# Neural-network predictions for possibly hypothetical materials (not calculations)

At the ML-r2SCAN+rVV10 level, a-Ge19Si25S56 (remark: a learned potential made the glass) shows a ΔE_f of -0.4 eV per atom.
According to ML-DFT (r2SCAN), a (001)-oriented intermetallic Pr3Mg2Al9In surface (No. 5) has an E_vac − E_F of 3.9 eV.
According to ML-r2SCAN+rVV10, the Ag(001)–Ti-terminated orthorhombic perovskite-type CaTiO3(010) interface (remark: this method failed a lab check) has a reversible work per unit area to separate the interface into two free surfaces of 0.9 J m-2.
According to ML-r2SCAN+U, Zn2(SO3)F2 (Pnma) has a bulk modulus B_0 of 90 GPa.
At the ML-r2SCAN+rVV10 with HSE06 band edges level, Fm-3m NaBr(110) on R-3m CdCN2(01-12) shows a valence band offset of NaBr with respect to CdCN2 of -1.2 eV.
According to ML-DFT (r2SCAN), the Cu3Ga/a-SiO2 interface (remark: a learned potential made the glass) has a work of separation with slabs frozen at the interface geometry of 0.2 J m-2.
According to an ML model of the study of a defect (r2SCAN, against HSE06's band edges), H at an interstitial site (H_i) in barium lead oxide Ba3PbO (No. 194) (remark: further charges may be stable) has a defect formation energy (DFE) with E_F at the center of the band gap, under defect-favoring growth conditions of 0.5 eV.
At the ML-hybrid DFT (HSE06) level, LiAlSnSe4 (I-4) shows a high-frequency dielectric constant ε_∞ of 5.5.